Crystal & Space group & Case & Functional & Remark & Result \\
\hline
NaY2OsO6 & P21/c & - & ML-r2SCAN & - & compression modulus 128 GPa \\
TaCoTe3 (2L) & - & - & ML-r2SCAN+rVV10 & this method failed a lab check & work of separation 0.339 J/m^2 \\
TmCrTeO6 & P-31c & (2-1-12) surface & ML-r2SCAN+rVV10 & - & E_surf 1.66 J/m^2 \\
Ti & P63/mmc & dilute Hf solute & ML-r2SCAN & - & heat of solution with respect to the pure elemental solute 0.19 eV \\
rhombohedral Ni5Mg3S8 & R-3m & - & ML-r2SCAN+U & - & compression modulus 96 GPa \\
melt-quenched amorphous Se85Hf15 & - & - & ML-r2SCAN+rVV10 & a learned potential made the glass & E_form -0.41 eV/atom \\
orthorhombic dicalcium cuprate (Ca2CuO3) & Immm & - & ML-r2SCAN & - & hole effective mass 0.80 mₑ \\
As(01-12)/ML HfS2 & - & - & ML-r2SCAN+rVV10 with HSE06 band edges & this method failed a lab check & Schottky barrier Φ_n 0.25 eV \\